tetragonal Eu₆Co₁₂Ge₄AsP₉ (space group P4mm, no. 99) | ML-DFT-r2SCAN | interband contribution to ε2 at 0.75 eV: 36.7
Zr4CuSi2Mo7 (space group R3m) | ML-DFT-r2SCAN | interband contribution to ε2 at 0.75 eV: 64